Estimates, from a fitted model

compound | ML-estimated Knoop hardness [gigapascals]
V3Te: 6.8
Na2FeH2: 2.1
Hg0.06Zn0.94S: 2.0
Yb0.25Pr0.75P: 5.9
Zr3Bi: 4.0
Ta0.08BW0.92: 32
Y6Ni7: 3.5
F18RuSr2Ta2: 3.0
ZrZn16: 3.6
Zr0.31Ta0.69B2: 25
Na2Al2P3: 3.6
Ni7Ge2: 3.8
Ta0.21Hf0.79: 2.5
Gd3CoSn2: 3.5
AgTlHgGeSe4: 1.1
NbAlV2N2: 6.5
SrAuBi2: 1.3
La2HoTaO7: 7.6
Ti4.5209Zr0.4471Si2.872Al0.16: 13
Ba5SiB2: 1.9
TbCoB (space group Pnma, no. 62): 9
Al2BS: 5.7
CeTe6: 1.1
Co22.6Ga0.4B6: 10
ORh3Te0.43C0.57: 5.2
Ti0.45V0.55C: 34
SrTbAgTe3: 1.5
NbGe2Ga: 4.2
Ti0.4Zr0.6B2 (space group P6/mmm): 23
HfZrMoC3: 21
Ru3C: 9
BaDyOS3: 3.5